Estimates, from a fitted model

# ML-estimated band gap [eV]; ML-estimated bulk modulus [GPa]; ML-estimated room-temperature thermal conductivity [W/m·K]
EuCu2Sn0.85Zr0.15Se4, 1.55 45.5 0.95
Li3In6ClO10, 3.51 114 3.71
YbSmTe3 (ytterbium samarium telluride), 0.70 48.7 0.81
AgY(W2O5)2, 1.47 178 3.52
Pr1.9Gd0.1Ga0.33SbS5, 1.74 58 0.81
Cs3P0.1As0.9O4, 4.83 30.5 0.80
Cu1.9Li0.1GeS3, 1.65 76 1.54
BaTl2O4 (barium thallium oxide), 1.88 111 1.80
Ge0.93SPb0.07, 1.46 34.5 1.05
Na0.2Sr0.7Ge1.3In0.8N3 [P63mc], 2.64 119 4.74
MgZnGa4S8 (magnesium zinc gallium sulfide), 3.39 60 2.46
Ge7N10Zn, 3.08 177 19.4
Cs0.9Rb0.1F, 9.55 25.2 0.63
Sr2PSbS5, 2.39 33.9 0.85
TmBiFe2O6 (thulium bismuth iron oxide), 1.82 150 2.74
Mg2C(NCl)2, 5.84 51 3.83
IrAg(SnS3)2, 1.27 55 1.61
CrO6Sr2V, 1.50 142 3.29
BiNb3O9 [P21/m], 2.88 113 1.50
TaCu3S3.9Te0.1 [P-43m], 2.73 45.3 3.32
CsMgAsS4, 2.71 18.2 1.11
Ta0.68Pb0.32N0.5O1.5, 2.14 160 2.69
TbAl0.05Cr0.95O3, 3.25 201 3.90
VReS4 (vanadium rhenium sulfide), 0.77 55 13.3